Approximate values from a learned model for materials that may not exist (not simulated directly)

Calculations on TaPd12Tl3 [#123] with ML-r²SCAN yield an E_form of -0.32 eV per atom.